# Estimates from a network trained on simulations for real and hypothetical materials

With ML-r2SCAN+rVV10, we obtain for Fm-3m NaF (100)/Fd-3m LaRh2 (111) a shortest distance across of 2.34 Å.

Calculations on Fm-3m CaSe (100)/4H SiC (11-20) with ML-r2SCAN+rVV10 yield a shortest distance across of 2.41 Å.

With ML-r2SCAN+rVV10, we obtain for P42/mnm RuO2(101) on F-43m GaSb(110) a shortest distance across of 1.84 Å.

Calculations on Pm-3m LaZn (111)/Fd-3m ZnCr2O4 (100) with ML-r2SCAN+rVV10 yield a shortest distance across of 2.12 Å.

Calculations on Fm-3m NbC (100)/P2_12_12_1 KAs (001) with ML-r2SCAN+rVV10 yield a shortest distance across of 2.90 Å.

With ML-r2SCAN+rVV10, we obtain for R3m InSe(0001) on I41/amd ScPO4(100) a shortest distance across of 3.07 Å.

Calculations on Fm-3m NaCl (110)/R-3c GaBO3 (10-11) with ML-r2SCAN+rVV10 yield a shortest distance across of 2.19 Å.

Calculations on R-3c Zr3O (11-23)/F-43m AlAs (110) with ML-r2SCAN+rVV10 yield a shortest distance across of 2.59 Å.

Calculations on P-3m1 PtTe2 (0001)/P6_3/mmc PtSb (10-10) with ML-r2SCAN+rVV10 yield a shortest distance across of 2.96 Å.

Calculations on P2_1/m MoTe2 (001)/Fd-3m MgSc2S4 (100) with ML-r2SCAN+rVV10 yield a shortest distance across of 3.19 Å.

Calculations on Pbca ZnSb (010)/F-43m AlAs (110) with ML-r2SCAN+rVV10 yield a shortest distance across of 2.45 Å.

With ML-r2SCAN+rVV10, we obtain for Cmc2_1 Si2N2O (010)/C2/c ZrMo2O8 (001) a shortest distance across of 1.66 Å.

Calculations on Fm-3m Na2S (111)/P-3m1 Er2O2Se (01-11), coincidence cell 3 with ML-r2SCAN+rVV10 yield a shortest distance across of 2.30 Å.

With ML-r2SCAN+rVV10, we obtain for Fm-3m Pd(111) on Pm-3m TbHg(111) a shortest distance across of 2.64 Å.

With ML-r2SCAN+rVV10, we obtain for I4/mmm ZrH2 (101)/Fd-3m LaPt2 (111) a shortest distance across of 1.98 Å.

Calculations on C2/m CuAl (001)/C2/c Lu2SiO5 (20-1) with ML-r2SCAN+rVV10 yield a shortest distance across of 1.82 Å.